Machine-learning estimates, not calculations

1. SiC (P63mc), substitutional Sn on the Si sublattice diffusing with a Si vacancy with charge -1, 4H: estimated r2SCAN hopping barrier for long-range diffusion 3.67 eV